Machine-learning estimates, not calculations

We ran surrogate r²SCAN+rVV10 on a Zr3Al3C5(0001) [P6_3/mmc]/lutetium monosulfide (100) [Fm-3m] stack and found that its work of interfacial separation is 1.72 J/m2. When a cobalt digermanide (111) [Cmce]/Pt2Si3(10-10) [P6_3/mmc] stack is calculated with surrogate r²SCAN+rVV10, the work of interfacial separation is 2.05 J/m2. We ran surrogate r²SCAN+rVV10 on a tin(110) [I4_1/amd]/RbLuO2(10-14) [R-3m] stack (remark: this method failed a lab check: work of separation) and found that its work of interfacial separation is 0.53 J/m2. We ran surrogate r²SCAN+rVV10 on Fm-3m ScSb(100) on F-43m ScPdSb(100) (remark: this method failed a lab check: work of separation) and found that its work of interfacial separation is 1.29 J/m2. We ran surrogate r²SCAN+rVV10 on a Nb3Pt(111) [Pm-3n]/cobalt distannide (100) [I4/mcm] stack and found that its work of interfacial separation is 3.25 J/m2. When a CuAl(11-2) [C2/m]/V2GaC(10-10) [P6_3/mmc] stack is calculated with surrogate r²SCAN+rVV10, the work of interfacial separation is 2.44 J/m2. We ran surrogate r²SCAN+rVV10 on cobalt aluminide (110) on a β-silicon nitride-type silicon nitride (0001) substrate (remark: this method failed its lab check) and found that its work of separation (WoS) is 2.27 J/m2. We ran surrogate r²SCAN+rVV10 on Pm-3m TmIn3(110) on Fm-3m Ag(111) and found that its work of interfacial separation is 1.77 J/m2. We ran surrogate r²SCAN+rVV10 on R3m InSe(0001) on Immm K2PtS2(001) and found that its work of interfacial separation is 0.27 J/m2. When a NiMnSb(100) [F-43m]/KNdS2(0001) [R-3m] stack is calculated with surrogate r²SCAN+rVV10 (remark: this method failed a lab check: work of separation), the work of interfacial separation is 0.4 J/m2. We ran surrogate r²SCAN+rVV10 on P63/mmc Cr2AlC(0001) on P4/mcc NbTe4(100) and found that its work of interfacial separation is 2.09 J/m2. We ran surrogate r²SCAN+rVV10 on an yttrium hexaboride (110) [Pm-3m]/palladium monogermanide (111) [Pnma] stack and found that its work of interfacial separation is 2.41 J/m2. We ran surrogate r²SCAN+rVV10 on a strontium fluoride (111) [Fm-3m]/hafnium oxide (110) [Fm-3m] stack and found that its work of interfacial separation is 1.33 J/m2. We ran surrogate r²SCAN+rVV10 on I4/mcm Mo5Ge3(101) on P63/mmc V2AlC(0001) and found that its work of interfacial separation is 5.03 J/m2. We ran surrogate r²SCAN+rVV10 on P-6m2 WC(10-10) on P63/mmc Be(10-11) and found that its work of interfacial separation is 4.8 J/m2. When a palladium monosilicide (101) [Pnma]/scandium monotelluride (10-10) [P6_3/mmc] stack is calculated with surrogate r²SCAN+rVV10, the work of interfacial separation is 1.03 J/m2.